Estimates, from a fitted model

Columns: ML-estimated compression modulus [GPa]; ML-estimated Debye temperature [kelvins]; ML-estimated maximum zone-centre phonon frequency [cm⁻¹]
LiO₂P | 36 422 1100
ScCu₀.₀₈Ag₀.₉₂Ge | 100 366 260
AuFeO₃ | 130 330 660
N₂Zn | 80 415 1700
AuInPd₂ | 160 266 180
P₂Se | 14 209 510
TbNbAlC | 120 432 630
Er3InS6 | 77 265 350
Mn₂O₇Te | 170 602 800
CeS₃Sr | 57 274 330
CoCuSb | 120 325 260
EuPt2.81Nb0.19Si0.32 | 160 213 270
Br₃Hf | 17 132 240
Al₂GeO₅ | 160 723 980
Zr₀.₅Mo₀.₅C₀.₉₆ | 270 696 700
Nb₃Sn₀.₈₂₈Ge₀.₀₇₂ | 160 239 210
Br₂H₁₄Mg₃O₁₆S₃ | 34 393 3400
Mn₂NW₃ | 300 363 550
LaNi | 53 170 150
BaBe₄Ge₃O₁₁ | 110 534 1000
FeO₃Se | 66 360 820
C₄P₂S₁₃Zr | 11 199 1200
Cr₀.₇₉Fe₀.₂₁ | 200 553 310
RhTeZr₂ | 120 239 220
F₂ORbTb | 71 324 510
Zn3B2P2H18O20 | 38 411 3600
BiIO₈PbSm₄ | 90 270 610
GeI₉PbRbSr₂ | 15 116 180
Ti₃Si₀.₄₇Ge₀.₅₃C₂ | 170 729 680
EuH₆Mn₂ | 48 401 1600
Bi₆NdO₁₃Ta | 80 273 740
LaNTe [Pnma] | 64 236 580